# A fitted model's guesses for possibly hypothetical materials (not first-principles results)

We ran ML-r²SCAN on P at infinite dilution in Ag (No. 225) and found that its ΔH_sol (elemental solute reference) is 0.8 eV. When Al at infinite dilution in Ru (No. 194) is calculated with ML-r²SCAN, the ΔH_sol (elemental solute reference) is -0.6 eV.